{"formula": "Ni-In-Sn-Au compound Ni3InSnAu2", "sg": "R-3m", "xc": "ML-r2SCAN meta-GGA", "stiffness matrix element C33 [GPa]": 213}
{"formula": "LiZr7At14Cl", "sg": "P-1", "xc": "ML-HSEsol", "estimated smallest direct band-gap energy Eg,dir [eV]": 0.97}